Surrogate-model predictions

rock-salt ThGe(100) on top of B1 KI(100); estimated r²SCAN+rVV10 (remark: this method failed a lab check: work of separation); W_sep 0.3 J/m²